formula & space group & system & method & remark & result \\
\hline
BiAuO2 & R-3m & (01-12) surface & ML-r2SCAN meta-GGA & - & surface energy γ 0.32 J m-2 \\
YZr & P-6m2 & (0001) surface & ML-r2SCAN meta-GGA & - & surface energy γ 1.26 J m-2 \\
Y-Si-Al-O-N glass (cation ratio Y:Si:Al = 63:31:6, N/(N+O) = 0.12) & - & - & ML-r2SCAN meta-GGA & a learned potential made the glass & estimated bandgap with tail states 3.73 eV \\
Cl1 Cs1 K8 & R3m & - & ML-DFT (PBEsol) & - & bulk resistivity at room temperature 8.7 μΩ·cm \\
Sc-Si-Ti-O-N glass (cation ratio Sc:Si:Ti = 49:46:5, N/(N+O) = 0.23) & - & - & ML-HSE06 hybrid DFT & a learned potential made the glass & estimated bandgap with tail states 3.94 eV \\
crystalline WZrC2 on amorphous HfO2 & - & - & ML-r2SCAN meta-GGA & a learned potential made the glass; this method failed a lab check & effective work function (EWF) 4.00 eV \\
Li2BiInS4 & Pbam & - & ML-HSE06 with spin-orbit coupling where it matters, averaged at 300 K, over all directions & - & HSE06 mean hole effective mass m$_h$* 0.74 m0 \\
CrGa4 & Pnnm & - & ML-r2SCAN meta-GGA & - & average linear thermal expansion coefficient at room temperature 12.6 10⁻⁶/K \\
S5 Sr2 W1 (13$\bar{1}$) surface & C2/c & from the bulk band edges & ML-HSE06 hybrid DFT & - & ionization energy 5.76 eV \\
Ge-Ga-O-N glass (cation ratio Ge:Ga = 68:32, N/(N+O) = 0.29) & - & - & ML-r2SCAN meta-GGA & a learned potential made the glass & DC dielectric constant 10.0 \\
diamond(111) with a CuSe$_2$ overlayer & - & - & ML-r2SCAN with HSE06 band edges & this method failed a lab check & n-type SBH 3.82 eV \\
orthorhombic LiC(011) with a hexagonal Ti(0001) overlayer & - & - & ML-r2SCAN+rVV10 & this method failed a lab check & interfacial work of separation 2.12 J m-2 \\
Fe1 K1 O4 Pd1 & P2/m & - & ML-r2SCAN+U and HSE06 & - & ε(0) 10.0 \\
Al3Rh5Ga2 & P4/mbm & Rh and Al on each other's sites, charge: 0 & ML-r2SCAN meta-GGA & - & energy required to interchange two atoms on nearby lattice sites 2.75 eV \\
Cu1 Ni1 Pt1 & Cmmm & - & ML-r2SCAN meta-GGA & - & plasma frequency 5.60 eV \\
PtAs2 & Pa-3 & (111) surface & ML-r2SCAN meta-GGA & - & ΔE$_{ads}$(CH$_3$) at the r²SCAN level 0.21 eV \\
Al7 As16 In8 Sb1 & I$\bar{4}$2m & - & ML-HSE06 hybrid DFT & - & estimated electronic band gap 0.31 eV \\
Ge7 Pd3 Y5 & Ama2 & Pd–Ge exchange defect, charge: 0 & ML-r2SCAN meta-GGA & - & energy required to interchange two atoms on nearby lattice sites 0.59 eV \\
Ba6 N7 Pt1 Rb4 & Cm & - & ML-r2SCAN+rVV10 & - & bulk modulus 20.2 GPa \\
Mo1 O7 Si2 & C2 & - & ML-r2SCAN meta-GGA & - & ε(0) 6.6 \\
two-layer FeCl$_2$ slab & - & - & ML-r2SCAN+rVV10 & this method failed a lab check & work of adhesion 0.207 J m-2 \\
Ga–Si–P–Se glass (23 at.% Ga, 11 at.% Si, 35 at.% P and 31 at.% Se) & - & - & ML-r2SCAN+rVV10 & a learned potential made the glass & formation energy per atom -0.38 eV atom⁻¹ \\
amorphous Zr69Hf15La11Si5 oxide & - & - & ML-r2SCAN+rVV10 & a learned potential made the glass & modulus of elasticity 129 GPa \\
yttrium oxynitrate & Aem2 & - & ML-r2SCAN+rVV10 & - & hole effective mass 3.05 m0 \\
F2 Sr2 Te1 & I4/mmm & Te interstitial (Te$_{i}$), Δμ at the growth limit of lowest defect ΔH$_f$ & ML-r2SCAN with HSE06 band edges & further charges may be stable & midgap formation energy 2.38 eV \\
C6 La3 W2 & I4/mmm & - & ML-r2SCAN meta-GGA & - & plasma frequency 3.20 eV \\
SiMgLaO$_x$ glass (Si:Mg:La = 45:37:18) & - & - & an ML model of a learned potential & - & mass density 3.50 g/cm³ \\
As2 Na2 Zr1 & P4$_2$/mcm & - & ML-r2SCAN+rVV10 & - & ε(0) 13.3 \\
Cs1 Hf4 N9 Ta2 & P$\bar{1}$ & at a temperature of 300 K & ML-r2SCAN meta-GGA & - & isotopically pure κ$_{ph}$ 4.8 W/(m·K) \\
Cd1 Cs1 I5 Ni1 & P$\bar{1}$ & - & ML-HSE06 hybrid DFT & - & estimated electronic band gap 2.57 eV \\
Ru1 Y1 (001) surface & C2/m & - & ML-RPBE & - & RPBE ΔE$_{ads}$(*S) -2.85 eV \\
BiOCl monolayer contacted by TaS$_2$ & - & - & ML-r2SCAN+rVV10 & - & energy per unit area to separate the interface into unrelaxed slabs 0.23 J m-2 \\